Values estimated by a neural network for known or invented materials (not simulated directly):

Formula & Method & Remark & Material density [g/cm^3] \\
\hline
Fe45B31Co24 metallic glass & ML-DFT (r2SCAN) & a learned potential made the glass & 7.4 \\
a-Se78Te18Ga4 & ML-r²SCAN+rVV10 & a learned potential made the glass & 4.6 \\
a-SnO2-PbO-Y2O3 (molar ratio 60.7:34.6:4.7) & ML-r²SCAN+rVV10 & a learned potential made the glass & 6.9 \\
a-ZnO-In2O3-ZrO2 (molar ratio 76:11.7:12.3) & ML-r²SCAN+rVV10 & a learned potential made the glass & 5.9 \\
a-Al2O3-SiO2-Y2O3 (molar ratio 39.1:49.6:11.3) & ML-r²SCAN+rVV10 & a learned potential made the glass & 3.2 \\
a-Ge37Te35As28 & ML-r²SCAN+rVV10 & a learned potential made the glass & 5.3 \\
a-Te64Hf28As8 & ML-r²SCAN+rVV10 & a learned potential made the glass & 7.2 \\
a-W73N21Ni6 & ML-DFT (r2SCAN) & a learned potential made the glass & 16.5 \\